formula  symmetry  functional  mass per unit volume [g/cm^3]
HfMg4TiC2N8  P3  ML-r2SCAN+rVV10  4.2